Surrogate-model predictions

Compound  Method  Remark  Ideal work of separation [J m-2]
YBO3(100) [Cmcm] on a SrAu2O4(112) [I4_1/a] substrate  ML-predicted r2SCAN+rVV10  -  1.69
AgMg(110)/LaInO3(010) stack  ML-predicted r2SCAN+rVV10  this method failed a lab check: a work of adhesion's change between two substrates  2.57
Cr(100) [Im-3m] on a FeAl3Si2(100) [Pbcn] substrate  ML-predicted r2SCAN+rVV10  -  3.26
Pt2Si(112) [I4/mmm] on a ScSi(010) [Cmcm] substrate  ML-predicted r2SCAN+rVV10  -  3.18